The following values are all machine-learning estimates of the named functional's results, rather than calculations or measurements. Some random noise has been added.

The ML-predicted DFT (r2SCAN) prediction for the minimum segregation energy (interface minus semiconductor interior, at the most favourable site) of the Hf_i defect located at the Ge(001)/Er₃Si₅ boundary (remark: an idealized interface) is -2.16 eV.
In the ML-predicted DFT (r2SCAN) description of substitutional Mg on the Ge site at the interface that Ge(001) forms with GdSi₂ (remark: an idealized interface), the interfacial dopant segregation energy is -1.71 eV.
What does ML-predicted DFT (r2SCAN) give for the interfacial dopant segregation energy of an interface between LaNi₃ (relaxed from COD 1539220) and Si(111) containing the Mo interstitial (remark: an idealized interface)? about -2.8 eV.
With ML-predicted DFT (r2SCAN), the interfacial segregation energy for the Pt₂Ge (Fe2P type)/Ge(111) heterointerface hosting the Bi-on-Ge substitution (remark: an idealized interface) is -1.1 eV.
Note on C at a site normally held by Ge at the plane of contact between LaGa₂ and Ge(001) (remark: an idealized interface): interface segregation energy with ML-predicted DFT (r2SCAN) is -0.6 eV.
We consider an interface between Pd (fcc) and Si(001) containing N on the Si sublattice (remark: an idealized interface), for which the ML-predicted DFT (r2SCAN) bulk-to-interface segregation energy is -2.6 eV.
If ML-predicted DFT (r2SCAN) is used for interstitial Pd located at the Si(001)/Cd boundary (remark: an idealized interface), the resulting interface segregation energy is -2.1 eV.
Method: ML-predicted DFT (r2SCAN); property: dopant segregation energy; structure: Sc on Ge(111) with an extra N atom between lattice sites at the interface (remark: an idealized interface); value: about -4.6 eV.
For As occupying one Ge site at the plane of contact between Ag and Ge(110) (remark: an idealized interface), ML-predicted DFT (r2SCAN) gives the bulk-to-interface transfer energy (dopant energy at the best interface site minus that in the semiconductor) as about -0.9 eV.
Note that the ML-predicted DFT (r2SCAN) dopant segregation energy (positive if the dopant prefers the semiconductor interior to every interface site) for a-Hf₀.₆Mg₀.₄O₁.₆ on Si(001) with substitutional C at the interface (remark: an idealized interface; a learned potential made the glass) is -1.3 eV.
We report the ML-predicted DFT (r2SCAN) segregation energy (negative when the best interface site is more stable than a site inside the semiconductor) for the Te_Si substitutional defect at the ScNi₂Ga/Si(110) interface (remark: an idealized interface) as -2.18 eV.
The ML-predicted DFT (r2SCAN) functional places the bulk-to-interface transfer energy (dopant energy at the best interface site minus that in the semiconductor) for substitutional Mg on the Ge site at the buried interface of LaGe-covered Ge(110) (remark: an idealized interface) at about -1.87 eV.
